# ML estimates for possibly hypothetical materials (not simulated directly)

crystal  space group  functional  result
BaNa5PuInO7  P-1  ML-HSE06  estimated least direct gap 2.95 eV
YAgCdF6  P42nm  ML-HSE06  electronic polarisability 10.4 Å³ per formula unit
BaPu7Pb7S28O4  Pmmn  ML-r2SCAN shifted to the HSE06 gap  refractive index at 589 nm 3.11
Sr2SiGaO5  Ima2  ML-r2SCAN+U and HSE06  ionic permittivity 8.5
MoMg3O8  Cm  ML-r2SCAN  mean sound speed 4.12 km/s
ZrTaZn2Pd2Rh2  P21/m  ML-r2SCAN  permittivity at 633 nm (ε2) 20.0
Ca2PaSiO6  P-1  ML-r2SCAN+U shifted to the HSE06 gap  refractive index at long wavelengths 1.88
Ti9AlZnIr2Ru5  P1  ML-r2SCAN  Debye temperature 451 K
BaPd2Sn2  P4/nmm  ML-r2SCAN  interband ε2 (5 eV) 6.38
SrCaY4Mg2Cd3F26  Immm  ML-r2SCAN  electron mass (along c) 0.65 m_e
MgGe(PO4)2  C2/m  ML-r2SCAN shifted to the HSE06 gap  refractive index at long wavelengths 1.67
Te7ZrO16  P1  ML-r2SCAN  vibrational free energy (50 K) 61.1 meV/atom
ordered Ba0.5Sr0.5Ga4  Imma  ML-r2SCAN  transverse sound speed 2.23 km/s
Zr2P  I4/mmm  ML-r2SCAN  interband ε2 (0.75 eV) 40.1
Co5Ru3  Cmmm  ML-r2SCAN  cohesive energy with spin-orbit coupling 4.98 eV/atom
B2 HoMg(110) covered by rutile RuO2(101)  -  ML-r2SCAN+rVV10  contact potential 1.55 eV